Machine-learned estimates follow: all values approximate what the named method would give, and none is a calculation or measurement. Some random noise has been added.

The binding energy of the complex (neutral pair from neutral constituents, energy cost of separating the pair) obtained with ML-DFT-HSE06 for a platinum–vacancy defect pair (Ptᵢ–V(Zn)) in cubic SZn is about 5.50 eV.
Turning to single-layer WSe2 containing one chromium atom adsorbed on the sheet and aluminum substituting for W as nearest neighbours, the ML-DFT-HSE06 pair binding energy (energy of the isolated neutral defects minus that of the neutral pair) amounts to 3.1 eV.
[ML-DFT-HSE06] The complex binding energy (energy cost of separating the pair) for neutral defects for Ca on the Ge site complexed with P on the O site in α-quartz GeO$_2$ is 5.7 eV.
If you need the binding energy (positive if they attract) (between neutral defects) for the complex formed by arsenic incorporated on the oxygen sublattice and a vacant beryllium site (AsO–VBe) in bromellite (beryllium monoxide), ML-DFT-HSE06 gives 7.1 eV.
System: the S–Pt complex ($\mathrm{S_{As}}$–$\mathrm{Pt_{Ga}}$) in zincblende gallium arsenide; functional: ML-DFT-HSE06; binding energy of the complex (neutral defects, energy cost of separating the pair): 0.54 eV.
Modelling a Bi-on-O substitution complexed with an Al self-interstitial in rhombohedral LaAlO3 with ML-DFT-HSE06, one finds that the binding energy (positive if they attract) (between neutral defects) is about 3.9 eV.
Based on ML-DFT-HSE06, the Eb (neutral pair from neutral constituents, positive if bound) for a Cr–H defect pair (Cr_Ga–H_i) in gallium mononitride is estimated at 0.56 eV.
